Estimated by a model fitted to DFT

crystal	method	remark	work of separation [J/m²]
half-Heusler TmNiSb (110) on rhombohedral B6P (10-11)	ML-r2SCAN+rVV10	-	2.81
Fm-3m TiN(100) on Fm-3m InTe(100)	ML-r2SCAN+rVV10	-	1
AlB2-type ThNi2 (10-11) on trigonal Li2CeP2 (0001)	ML-r2SCAN+rVV10	this method failed a lab check: work of separation	1.47
fluorite-type NiSi2 (110) on tetragonal Bi2O2Se (103)	ML-r2SCAN+rVV10	this method failed a lab check: work of separation	1.15